# Neural-network predictions for real and hypothetical materials (not calculations)

SnGeTe2 [Pmc2_1] | ML-HSE06 | electronic permittivity 17.9
SrCaBaSbAs [Cm] | ML-r2SCAN and r2SCAN+rVV10 | electronic permittivity 7.69
Sn6GeO8 [P6_3mc] | ML-r2SCAN | electronic permittivity by r2SCAN 5.14
OsSi4P4 [P1] | ML-HSE06 | electronic permittivity 12.1